Estimates for ideal, clean interfaces

crystal & method & remark & result \\
\hline
film of P212121 ZnO2H2 (001) on P-43m Cu3NbS4 (100) & ML-r²SCAN+rVV10 & - & work of interfacial separation 0.6 J/m^2 \\
ZnGa2O4 (001) (spinel type) with a Li (110) overlayer & ML-r²SCAN+rVV10 & this method failed a lab check: a work of adhesion's change between two substrates & work of separation (WoS) 2.1 J/m^2 \\
I4/mmm TiAl3(101) on I4/mcm CuAl2(110) & ML-r²SCAN+rVV10 & - & work of interfacial separation 2.8 J/m^2 \\
film of Fm-3m Rb2SnCl6 (111) on Immm Sr2PdO3 (001) & ML-r²SCAN+rVV10 & - & work of interfacial separation 0.4 J/m^2 \\